ML-r2SCAN gives silver containing dissolved lithium at 400 kelvin a free energy of segregation to grain boundaries of -0.10 eV.

ML-r2SCAN gives palladium containing dissolved rhenium at 800 kelvin a free energy of segregation to grain boundaries of -0.16 eV.